Neural-network predictions for known or invented materials (not first-principles results).

| Compound | Method | Remark | Hole barrier from the first layer into the second [eV] |
|---|---|---|---|
| In0.4375Ga0.5625As/In0.375Al0.625P on InP(110) | ML-HSE06 + spin-orbit coupling | this method failed a lab check | 0.57 |
| interface of InGaAs (In fraction 0.625) with Hg$_{0.125}$Cd$_{0.375}$Mg$_{0.5}$S, coherently strained to (001)-oriented ZnSe | ML-HSE06 + spin-orbit coupling | this method failed a lab check | 1.87 |
| In0.1875Al0.8125As0.625P0.375/Si0.15625Ge0.8125Sn0.03125 on In0.375Al0.625As(001) | ML-HSE06 + spin-orbit coupling | this method failed a lab check | -1.07 |
| GaAs/Zn0.0625Cd0.5Mg0.4375S on Ge(110) | ML-HSE06 + spin-orbit coupling | this method failed a lab check | 1.90 |
| interface of AlGaSb (Al fraction 0.8125) with In$_{0.5625}$Ga$_{0.4375}$As$_{0.1875}$Sb$_{0.8125}$, coherently strained to (110)-oriented GaSb | ML-HSE06 + spin-orbit coupling | this method failed a lab check | -0.40 |
| interface of ZnSTe (Te fraction 0.5) with InAlAs (In fraction 0.3125), coherently strained to (110)-oriented Ge | ML-HSE06 + spin-orbit coupling | this method failed a lab check | -0.30 |
| interface of InAs with In$_{0.25}$Al$_{0.75}$As$_{0.8125}$Sb$_{0.1875}$, coherently strained to (110)-oriented Ge | ML-HSE06 + spin-orbit coupling | this method failed a lab check | 0.33 |
| interface of InAsP (P fraction 0.4375) with AlPSb (Sb fraction 0.5625), coherently strained to (110)-oriented InP | ML-HSE06 + spin-orbit coupling | this method failed a lab check | -0.01 |
| interface of Al$_{0.4375}$Ga$_{0.5625}$As$_{0.6875}$P$_{0.3125}$ with GaAs, coherently strained to (001)-oriented InAs | ML-HSE06 + spin-orbit coupling | this method failed a lab check | -0.26 |
| interface of InGaAs (In fraction 0.875) with Al$_{0.0625}$Ga$_{0.9375}$P$_{0.9375}$Sb$_{0.0625}$, coherently strained to (001)-oriented GaSb | ML-HSE06 + spin-orbit coupling | this method failed a lab check | -0.20 |
| In0.0625Ga0.9375N/Mg0.1875Zn0.8125O on GaN(10−10) | ML-HSE06 + spin-orbit coupling | this method failed a lab check | 0.15 |
| In0.6875Al0.3125As0.6875P0.3125/In0.125Al0.5625Ga0.3125As0.4375Sb0.5625 on InP(001) | ML-HSE06 + spin-orbit coupling | this method failed a lab check | -0.55 |
| In0.4375Ga0.5625As0.9375Sb0.0625/In0.5625Al0.3125Ga0.125P on AlAs0.5625Sb0.4375(001) | ML-HSE06 + spin-orbit coupling | this method failed a lab check | 0.54 |
| AlAs0.375P0.625/InAs0.9375P0.0625 on GaP(001) | ML-HSE06 + spin-orbit coupling | this method failed a lab check | -1.23 |
| interface of AlN with In$_{0.125}$Al$_{0.375}$Ga$_{0.5}$N, coherently strained to (0001)-oriented AlN | ML-HSE06 + spin-orbit coupling | this method failed a lab check | -0.78 |
| interface of GaAsSb (Sb fraction 0.4375) with ZnMgSe (Zn fraction 0.25), coherently strained to (001)-oriented GaP | ML-HSE06 + spin-orbit coupling | this method failed a lab check | 2.13 |
| interface of SiGe (Ge fraction 0.40625) with SiGe (Ge fraction 0.0625), coherently strained to (110)-oriented Ge | ML-HSE06 + spin-orbit coupling | this method failed a lab check | 0.17 |
| interface of InAlAs (In fraction 0.375) with Al$_{0.3125}$Ga$_{0.6875}$As$_{0.75}$Sb$_{0.25}$, coherently strained to (001)-oriented GaAs$_{0.125}$Sb$_{0.875}$ | ML-HSE06 + spin-orbit coupling | this method failed a lab check | -0.42 |
| interface of InAs with AlGaAs (Al fraction 0.25), coherently strained to (001)-oriented GaAs | ML-HSE06 + spin-orbit coupling | this method failed a lab check | 0.49 |
| interface of AlGaSb (Al fraction 0.5) with HgZnTe (Hg fraction 0.1875), coherently strained to (001)-oriented GaP | ML-HSE06 + spin-orbit coupling | this method failed a lab check | 0.46 |
| interface of Al$_{0.625}$Ga$_{0.375}$As$_{0.9375}$Sb$_{0.0625}$ with Sn, coherently strained to (001)-oriented Ge | ML-HSE06 + spin-orbit coupling | this method failed a lab check | -0.89 |
| interface of In$_{0.5625}$Al$_{0.3125}$Ga$_{0.125}$P with InGaP (In fraction 0.25), coherently strained to (001)-oriented AlAs$_{0.5}$P$_{0.5}$ | ML-HSE06 + spin-orbit coupling | this method failed a lab check | -0.08 |
| interface of In$_{0.5}$Ga$_{0.5}$As$_{0.4375}$Sb$_{0.5625}$ with In$_{0.0625}$Al$_{0.75}$Ga$_{0.1875}$Sb, coherently strained to (001)-oriented GaSb | ML-HSE06 + spin-orbit coupling | this method failed a lab check | 0.09 |
| GaSb/In0.4375Al0.5625As0.5625Sb0.4375 on GaSb(001) | ML-HSE06 + spin-orbit coupling | this method failed a lab check | 0.52 |